Values estimated by a neural network (not calculations).

We ran ML-r²SCAN+U on a neutral O monovacancy (V_O) in tetragonal SrFeNiSb2O8 (P4_2) and found that its net magnetic moment of the vacancy supercell relative to the pristine supercell is 0.00 μB.